Output of a DFT surrogate for known or invented materials (not first-principles results)

ML-r²SCAN run on MgP (space group P-62m), (10-10) surface finished: filled surface states above valence top = 0.31 eV
ML-r²SCAN+U run on yttrium bismuth oxide Y3Bi5O12 (space group P212121, No. 19), (120) face finished: filled surface states above valence top = 0.26 eV
ML-r²SCAN run on scandium zirconium oxide Sc2ZrO5 (space group Pnma, No. 62), (010) face finished: filled surface states above valence top = 0.27 eV
ML-r²SCAN run on zirconium tin oxide ZrSnO4 (space group I41/a, No. 88), (101) face finished: filled surface states above valence top = 0.36 eV
ML-r²SCAN+U run on titanium cobalt molybdenum oxide Ti2Co2MoO9 (space group R-3m, No. 166), (10-17) face finished: filled surface states above valence top = 0.29 eV
ML-r²SCAN+U run on CrBr3 (space group R-3c), (01-12) surface finished: filled surface states above valence top = 0.24 eV
ML-r²SCAN run on (11-1)-oriented TmNb(PO4)2 surface (space group C2/m, No. 12) finished: filled surface states above valence top = 0.24 eV
ML-r²SCAN run on K21NaMn7H36 (space group Pnma), (010) surface finished: filled surface states above valence top = 0.17 eV
ML-r²SCAN+U run on calcium iron chloride CaFeCl5 (space group P21/c, No. 14), (10-4) face finished: filled surface states above valence top = 0.29 eV
ML-r²SCAN run on (21-34)-oriented BeGeF6 surface (space group R-3, No. 148) finished: filled surface states above valence top = 1.5 eV
ML-r²SCAN run on strontium magnesium indium oxide SrMgIn2O5 (space group Pnnm, No. 58), (010) face finished: filled surface states above valence top = 0.6 eV
ML-r²SCAN+rVV10 run on Zn12H10Ge2Se16 (space group P-1), (010) surface finished: filled surface states above valence top = 0.21 eV